At the ML-r²SCAN level, a crystalline Hf3Zr gate on amorphous ZrO2, interfacial oxygen 4.5 nm⁻² (remark: a learned potential made the glass) shows an unrelaxed work of separation of 3.81 J m-2. According to ML-r²SCAN, a crystalline HfRe gate on amorphous Al2O3 (remark: a learned potential made the glass) has an unrelaxed work of separation of 4.05 J m-2. At the ML-r²SCAN level, an Au3Pb gate on amorphous SiO2 (remark: a learned potential made the glass) shows an unrelaxed work of separation of 0.08 J m-2. At the ML-r²SCAN level, a CdBi gate on amorphous Al2O3 (remark: a learned potential made the glass) shows an unrelaxed work of separation of 0.35 J m-2. At the ML-r²SCAN level, crystalline WZr on amorphous SiO2 (remark: a learned potential made the glass) shows an unrelaxed work of separation of 3.05 J m-2. According to ML-r²SCAN, crystalline TiAlN2 on amorphous HfO2 with 7 O/nm² between them (remark: a learned potential made the glass) has an unrelaxed work of separation of 5.05 J m-2. At the ML-r²SCAN level, a crystalline TaTiC2 gate on amorphous Al2O3, interfacial oxygen 7 nm⁻² (remark: a learned potential made the glass) shows an unrelaxed work of separation of 1.73 J m-2. At the ML-r²SCAN level, a LaRh gate on amorphous SiO2 (remark: a learned potential made the glass) shows an unrelaxed work of separation of 1.85 J m-2. At the ML-r²SCAN level, a largely disordered ReMo gate on amorphous HfO2 (remark: a learned potential made the glass) shows an unrelaxed work of separation of 2.94 J m-2. At the ML-r²SCAN level, a HfSr gate on amorphous ZrO2, interfacial oxygen 4.5 nm⁻² (remark: a learned potential made the glass) shows an unrelaxed work of separation of 3.54 J m-2. At the ML-r²SCAN level, Ni3Ca on amorphous HfO2 (remark: a learned potential made the glass) shows an unrelaxed work of separation of 2.57 J m-2. At the ML-r²SCAN level, a FeMo gate on amorphous HfO2 (remark: a learned potential made the glass) shows an unrelaxed work of separation of 2.77 J m-2. At the ML-r²SCAN level, a crystalline Ti3CaC4 gate on amorphous HfO2, interfacial oxygen 2 nm⁻² (remark: a learned potential made the glass) shows an unrelaxed work of separation of 3.85 J m-2. According to ML-r²SCAN, a Zn gate on amorphous Al2O3, interfacial oxygen 7 nm⁻² (remark: a learned potential made the glass) has an unrelaxed work of separation of 2.82 J m-2. At the ML-r²SCAN level, Ni3Ca on amorphous Al2O3 with 2 O/nm² between them (remark: a learned potential made the glass) shows an unrelaxed work of separation of 2.36 J m-2. According to ML-r²SCAN, a crystalline Mo3TiN4 gate on amorphous ZrO2, interfacial oxygen 7 nm⁻² (remark: a learned potential made the glass) has an unrelaxed work of separation of 3.84 J m-2.